Properties predicted by machine learning for possibly hypothetical materials:

[ML-r2SCAN+rVV10] CsCd5Br11 (space group C2/m, monoclinic): conduction-band effective mass = 0.34 mₑ
[ML-r2SCAN+rVV10] Li4CuAgSb2 (space group P-4m2, tetragonal): conduction-band effective mass = 0.33 mₑ
[ML-DFT (r2SCAN)] Ag3SeI (space group R3, rhombohedral): conduction-band effective mass = 0.181 mₑ
[ML-DFT (r2SCAN)] CaZnF4 (space group Fdd2): conduction-band effective mass = 0.58 mₑ
[ML-r2SCAN+rVV10] RbBiHgSe3 (space group Cmcm): conduction-band effective mass = 0.222 mₑ
[ML-DFT (r2SCAN)] Ba3InGa2O8 (space group Amm2, orthorhombic): conduction-band effective mass = 3.6 mₑ
[ML-r2SCAN+rVV10] C16H13ClO2 (space group P2_1, monoclinic): conduction-band effective mass = 7.1 mₑ
[ML-r2SCAN+rVV10] Cs7RbW4Se16 (space group Pnma): conduction-band effective mass = 2.69 mₑ
[ML-DFT (r2SCAN)] CeYO3 (space group Pmm2, orthorhombic): conduction-band effective mass = 2.67 mₑ
[ML-r2SCAN+U+rVV10] Na2MnO5 (space group F-43m, cubic): conduction-band effective mass = 6.4 mₑ
[ML-DFT (r2SCAN)] LaEuO3 (space group Pnma, orthorhombic): conduction-band effective mass = 14.1 mₑ
[ML-r2SCAN+U] MgV3O7 (space group Pnma, orthorhombic): conduction-band effective mass = 13.5 mₑ
[ML-r2SCAN+rVV10] C38H38O2 (space group P-1, triclinic): conduction-band effective mass = 6.2 mₑ
[ML-DFT (r2SCAN)] AgWO2(PO4) (space group P2_1/c, monoclinic): conduction-band effective mass = 5.5 mₑ
[ML-r2SCAN+rVV10] Mg6ZnP2Se2S9 (space group C2/m, monoclinic): conduction-band effective mass = 0.58 mₑ
[ML-r2SCAN+U] BiPtO3 (space group P2_1/c, monoclinic): conduction-band effective mass = 1.08 mₑ
[ML-r2SCAN, without spin-orbit coupling, over all directions] Na2CdSiSe4 (space group Pc): conduction-band effective mass = 0.272 mₑ
[ML-DFT (r2SCAN)] TlBiSi2O6 (space group C2/c, monoclinic): conduction-band effective mass = 1.09 mₑ
[ML-DFT (r2SCAN)] SrHgAs2S7 (space group P-1, triclinic): conduction-band effective mass = 1.07 mₑ
[ML-r2SCAN+rVV10] Gd2Te4O11 (space group C2/c, monoclinic): conduction-band effective mass = 2.48 mₑ
[ML-r2SCAN+U] Ca3Fe3(PO4)4 (space group P2_1/c, monoclinic): conduction-band effective mass = 21.7 mₑ
[ML-r2SCAN+rVV10] Mg3Cu2O4Br2 (space group I4/mmm, tetragonal): conduction-band effective mass = 1.42 mₑ
[ML-r2SCAN+rVV10] NH4Be2(AlO3)F2 (space group R3, rhombohedral): conduction-band effective mass = 0.54 mₑ
[ML-r2SCAN+rVV10] Ag2Be2SnS5 (space group I-4, tetragonal): conduction-band effective mass = 0.30 mₑ
[ML-r2SCAN+rVV10] CaLa2ZrSe6 (space group C2/c, monoclinic): conduction-band effective mass = 1.14 mₑ
[ML-r2SCAN+rVV10] Tl3Cd2I7 (space group P4/mmm, tetragonal): conduction-band effective mass = 0.38 mₑ
[ML-DFT (r2SCAN)] Cs6LiTl5Sn7 (space group P-1, triclinic): conduction-band effective mass = 0.96 mₑ
[ML-r2SCAN+U] LiAlNiMoF9 (space group P6_3/m, hexagonal): conduction-band effective mass = 26.1 mₑ
[ML-r2SCAN+rVV10] Be2Sn2AsP3 (space group C2): conduction-band effective mass = 0.38 mₑ
[ML-DFT (r2SCAN)] Rb3MnH5 (space group I4/mcm): conduction-band effective mass = 2.9 mₑ
[ML-r2SCAN+rVV10] Tl3Ba2USe6 (space group C2/m, monoclinic): conduction-band effective mass = 7.5 mₑ
[ML-DFT (r2SCAN)] BaCaBiH (space group P3m1): conduction-band effective mass = 0.53 mₑ